## Ca2YInSe5 in Cmc21
ML-r2SCAN+rVV10 results
atomic volume: 25.8 A^3/atom